Surrogate-model predictions

holmium arsenide (100) [Fm-3m] grown on protactinium(101) [I4/mmm] | estimated r2SCAN+rVV10 | work of separation W_sep 2.19 J m⁻²
vanadium(110) on a rock salt-structured tantalum carbide (001) substrate | estimated r2SCAN+rVV10 (remark: this method has passed no lab check, and failed one on pairs that react) | work of separation W_sep 4.32 J m⁻²
tantalum(110) on a Ti-ended tetragonal perovskite-structured lead titanate (100) substrate | estimated r2SCAN+rVV10 (remark: this method failed a lab check: a work of adhesion's change between two substrates) | work of separation W_sep 2.69 J m⁻²
yttrium hexaboride (111) [Pm-3m] grown on barium orthovanadate (0001) [R-3m] | estimated r2SCAN+rVV10 (remark: this method failed a lab check: work of separation) | work of separation W_sep 0.9 J m⁻²
gold(100) [Fm-3m] grown on RbLaS2(10-11) [R-3m] | estimated r2SCAN+rVV10 (remark: this method failed a lab check: work of separation) | work of separation W_sep 0.72 J m⁻²
copper aluminum disulfide (110) [I-42d] grown on hafnium oxide (001) [P42/nmc] | estimated r2SCAN+rVV10 | work of separation W_sep 1.27 J m⁻²
tetraindium tritelluride (010) [Pnnm] grown on rubidium tetrachlorozincate (010) [Pnma] | estimated r2SCAN+rVV10 | work of separation W_sep 0.21 J m⁻²
copper diselenide (001) [Pnnm] grown on ZrIr3(100) [Pm-3m] | estimated r2SCAN+rVV10 | work of separation W_sep 3.59 J m⁻²